Estimates, from a fitted model

For each compound: ML-estimated stiffness coefficient C44 [GPa]; ML-estimated Debye temperature Θ_D [K]; ML-estimated enthalpy of formation ΔH_f [eV/atom]; ML-estimated average volume per atom [Å³/atom]
O₉Pb₃SrTa₂: 56 304 -2.41 14.84
GeZn₂: 40 321 -0.04 17.98
Ru3Ge: 110 403 -0.09 13.72
FeHO: 32 457 -1.02 8.75
Sc₀.₉Mn₀.₁: 35 351 -0.12 23.2
V₀.₀₈₇Nb₀.₇₈₃B₂: 230 861 -0.71 8.96
Cs₀.₂₅K₀.₇₅Br (Fm3̄m, No. 225): 4.4 149 -2.04 38.9
Mo₀.₁₅Ti₀.₈₅B₁.₉₇: 250 1094 -0.98 8.59
CS₃Sr: 19 264 -1.07 22.0
Ag₃BiBr₆Cs₃I₃: 7.5 124 -1.07 36.9
ErNbO₄ (erbium niobate): 55 432 -3.46 12.15
Mg₀.₉₉Mn₀.₀₁O₂H₂: 22 576 -1.92 8.19
Cs₃N: 1.7 86.5 -0.11 43.8
ErIn₂S₃: 17 209 -1.28 24.7
Co₃P (I4̄, No. 82): 90 423 -0.40 10.97
Sr₂GeO₄ (strontium orthogermanate): 42 401 -2.86 15.02